Machine-learning estimates for known or invented materials:

Q: What does ML-r2SCAN+rVV10 give for glassy Te-Sb-Se (18 at.% Sb and 17 at.% Se, balance Te) (remark: a learned potential made the glass)?
A: The formation energy is 0.03 eV per atom.

Q: What does ML-r2SCAN give for melt-quenched amorphous Fe-B-P-Ga (18 at.% B, 12 at.% P and 11 at.% Ga, balance Fe) (remark: a learned potential made the glass)?
A: The formation energy is -0.05 eV per atom.

Q: What does ML-r2SCAN+rVV10 give for glassy Sn25.8W7.3O53.5N13.4 (remark: a learned potential made the glass)?
A: The formation energy is -1.62 eV per atom.

Task: estimate the ML-r2SCAN+rVV10 result for glassy Ti-H (31 at.% H, balance Ti, density 1.839 g/cm³) (remark: a learned potential made the glass).
Answer: formation energy -0.18 eV per atom

Task: estimate the ML-r2SCAN+rVV10 result for glassy calcium silicon aluminum oxide (Ca0.44Si0.42Al0.14O1.49) (remark: a learned potential made the glass).
Answer: formation energy -3.22 eV per atom

Q: What does ML-r2SCAN+rVV10 give for glassy gallium aluminum zinc silicon oxide (Ga0.6Al0.17Zn0.16Si0.07O1.455) (remark: a learned potential made the glass)?
A: The formation energy is -2.23 eV per atom.

Q: What does ML-r2SCAN+rVV10 give for glassy Te-Si-Pb-Sb (24 at.% Si, 5 at.% Pb and 4 at.% Sb, balance Te) (remark: a learned potential made the glass)?
A: The formation energy is 0.01 eV per atom.

Task: estimate the ML-r2SCAN+rVV10 result for glassy titanium lutetium silicon oxide (Ti0.53Lu0.42Si0.05O1.79) (remark: a learned potential made the glass).
Answer: formation energy -3.51 eV per atom